# Output of a DFT surrogate for materials that may not exist (not simulated directly)

Compound; Symmetry; Functional; Abbe number
ZnHf(BO3)2; R-3; ML-r2SCAN+rVV10 shifted to the HSE06 gap; 58.1
Ga2Al4S9; P-3c1; ML-r2SCAN shifted to the HSE06 gap; 13.3
Sr₂CaSe₃S₄O₈; Cm; ML-r2SCAN shifted to the HSE06 gap; 17.8
TlAg(BCl₄)₂; R-3; ML-r2SCAN shifted to the HSE06 gap; 41.3
Na₂Sr₃H₄O₃; I4₁md; ML-r2SCAN shifted to the HSE06 gap; 29.6
Cs₂TlI₃F₁₂; R-3m; ML-r2SCAN shifted to the HSE06 gap; 26.5
C₆H₅OF; P2₁; ML-r2SCAN+rVV10 shifted to the HSE06 gap; 22.5
Li₅BrF₄; C2/m; ML-r2SCAN+rVV10 shifted to the HSE06 gap; 65
KNaSc2Cl8; P2/m; ML-r2SCAN+rVV10 shifted to the HSE06 gap; 30.0
Zn₃₀I₂Br₃O₄₅; P-1; ML-r2SCAN+rVV10 shifted to the HSE06 gap; 12.4
SrMn2Te5O15; R3; ML-r2SCAN+U shifted to the HSE06 gap; 20.1
Ag₂CuO₄; P2₁/c; ML-r2SCAN+U shifted to the HSE06 gap; 4.84